Estimates from a network trained on simulations for real and hypothetical materials (not calculations)

ML-r²SCAN predicts that Mo$_2$Ga$_3$Al$_4$ (C2/m) has a minimum principal-axis bare plasma energy ħω_p,min of 2.49 eV.
ML-r²SCAN predicts that Ca$_2$Cu$_3$SiPPd$_3$ (P2$_1$/c) has a minimum principal-axis bare plasma energy ħω_p,min of 2.72 eV.
ML-r²SCAN gives Ni4Cu3In (P4/mmm) a minimum principal-axis bare plasma energy ħω_p,min of 4.65 eV.
ML-r²SCAN predicts that Rh$_3$Sn$_2$Sb (Cmcm) has a minimum principal-axis bare plasma energy ħω_p,min of 4.35 eV.